Task: estimate the ML-r2SCAN+U result for PbFeNpO6 (P-31c).
Answer: vib. free energy (298 K) 19 meV per atom

Q: What does ML-r2SCAN+rVV10 give for BaCa3Zn4Sn8As16 (Imma)?
A: The vib. free energy (298 K) is -39 meV per atom.

Task: estimate the ML-DFT (r2SCAN) result for SnZr3O8 (Immm).
Answer: vib. free energy (298 K) 44 meV per atom

Task: estimate the ML-r2SCAN+U result for K2ScVCrO6 (P2/m).
Answer: vib. free energy (298 K) 39 meV per atom

Task: estimate the ML-DFT (r2SCAN) result for PdPt2Ga2 (C2/m).
Answer: vib. free energy (298 K) -41 meV per atom

Task: estimate the ML-r2SCAN+rVV10 result for TlLaSe2 (R-3m).
Answer: vib. free energy (298 K) -70 meV per atom

Task: estimate the ML-DFT (r2SCAN) result for MgBeP4O12 (C2221).
Answer: vib. free energy (298 K) 87 meV per atom

Task: estimate the ML-DFT (r2SCAN) result for SrSn2O5 (Cmmm).
Answer: vib. free energy (298 K) 32 meV per atom

Task: estimate the ML-r2SCAN+rVV10 result for AgGaSi2P4 (I-42m).
Answer: vib. free energy (298 K) 15 meV per atom

Task: estimate the ML-DFT (r2SCAN) result for LaY3Al4O12 (Pm).
Answer: vib. free energy (298 K) 53 meV per atom

Q: What does ML-r2SCAN+U give for Zn2NiSbO6 (I4/m)?
A: The vib. free energy (298 K) is 41 meV per atom.

Task: estimate the ML-r2SCAN+rVV10 result for AuNb2F12 (P-1).
Answer: vib. free energy (298 K) 8 meV per atom

Task: estimate the ML-r2SCAN+rVV10 result for CdSnSbAs (I212121).
Answer: vib. free energy (298 K) -51 meV per atom

Task: estimate the ML-r2SCAN+rVV10 result for PdSeO3 (P21/m).
Answer: vib. free energy (298 K) 37 meV per atom

Task: estimate the ML-DFT (r2SCAN) result for LiSbTeO6 (P-31c).
Answer: vib. free energy (298 K) 51 meV per atom

Task: estimate the ML-r2SCAN+rVV10 result for Li2PoS3 (P21/c).
Answer: vib. free energy (298 K) -14 meV per atom

Q: What does ML-DFT (r2SCAN) give for LiSc2H4C4N9 (P1)?
A: The vib. free energy (298 K) is 128 meV per atom.

Q: What does ML-DFT (r2SCAN) give for KPrLu3In3S11 (P1)?
A: The vib. free energy (298 K) is -21 meV per atom.

Q: What does ML-DFT (r2SCAN) give for In2Cu2ZrS4 (C2/m)?
A: The vib. free energy (298 K) is -39 meV per atom.

Q: What does ML-DFT (r2SCAN) give for Rb3Li3Tl2S2O7 (P-1)?
A: The vib. free energy (298 K) is 12 meV per atom.

Task: estimate the ML-r2SCAN+rVV10 result for TaH2C4PO4 (Cmce).
Answer: vib. free energy (298 K) 103 meV per atom

Q: What does ML-DFT (r2SCAN) give for Al5GaSn3 (P63/mcm)?
A: The vib. free energy (298 K) is -33 meV per atom.

Task: estimate the ML-DFT (r2SCAN) result for Li2GaAlO4 (R-3m).
Answer: vib. free energy (298 K) 65 meV per atom

Q: What does ML-DFT (r2SCAN) give for PrSc3S6 (P21/m)?
A: The vib. free energy (298 K) is 0 meV per atom.

Task: estimate the ML-r2SCAN+rVV10 result for CaAgP (P63/mmc).
Answer: vib. free energy (298 K) -29 meV per atom

Task: estimate the ML-DFT (r2SCAN) result for BaNaIn2HgF12 (P4/nmm).
Answer: vib. free energy (298 K) -7 meV per atom

Q: What does ML-r2SCAN+U give for MnFeAs4O12 (C2/c)?
A: The vib. free energy (298 K) is 45 meV per atom.

Q: What does ML-DFT (r2SCAN) give for Ca2IrAl3 (R32)?
A: The vib. free energy (298 K) is -7 meV per atom.

Task: estimate the ML-r2SCAN+U result for BaYCuCrO5 (P21/m).
Answer: vib. free energy (298 K) 26 meV per atom

Task: estimate the ML-r2SCAN+rVV10 result for Rb3Sb2Br9 (Pnma).
Answer: vib. free energy (298 K) -83 meV per atom

Q: What does ML-r2SCAN+U give for BaInScF6 (P-31c)?
A: The vib. free energy (298 K) is -18 meV per atom.

Task: estimate the ML-DFT (r2SCAN) result for KLi2Sb (Fm-3m).
Answer: vib. free energy (298 K) -20 meV per atom